All results below come from a machine-learned surrogate that estimates what the named method would give; none is a calculation or measurement. Some random noise has been added.

Estimated dopant segregation energy (best interface site relative to the semiconductor interior, negative if the interface is preferred) for the Cr3Ge (A15)/Ge(111) interface with interstitial Cu (remark: an idealized interface) (estimated r2SCAN): about -1.44 eV.
Question: For an interface between LaNi3 and Si(111) containing interstitial Al (remark: an idealized interface), what is the interfacial segregation energy (energy at the preferred interface site, taking the semiconductor interior as zero) in estimated r2SCAN? Answer: about -2.82 eV.
The estimated r2SCAN value of the interface segregation energy (referenced to the dopant inside the semiconductor, negative if the best interface site attracts it) for WGe2 (MoSi2 type) on Si(111) with interstitial F at the interface (remark: an idealized interface) is about -1.2 eV.
Next is an extra F atom between lattice sites at the plane of contact between Ir and Si(110) (remark: an idealized interface), where estimated r2SCAN puts the dopant segregation energy (best interface site relative to the semiconductor interior, negative if the interface is preferred) at -1.7 eV.
For one Pd atom in an interstitial position at the plane of contact between Y2In and Si(111) (remark: an idealized interface), the estimated r2SCAN solute segregation energy (energy with the dopant at its preferred interface site less that with it in the semiconductor) is -2.4 eV.
The estimated r2SCAN result for the interfacial dopant segregation energy of a single Al atom replacing Si placed at the Hf2Cu (relaxed from COD 1524980)-on-Si(110) interface (remark: an idealized interface) is about -1.6 eV.
